ML-r²SCAN+rVV10 with HSE06 band edges predicts that a Sn dopant on a Bi site in rhombohedral Bi2MgS4 (R-3m) (optimal growth conditions for forming the defect) (remark: further charges may be stable) has a formation energy with the Fermi level at midgap of 0.29 eV.
ML-r²SCAN with HSE06 band edges predicts that a La vacancy in triclinic La4Zr3O12 (P1) (optimal growth conditions for forming the defect) (remark: further charges may be stable) has a formation energy with the Fermi level at midgap of 0.73 eV.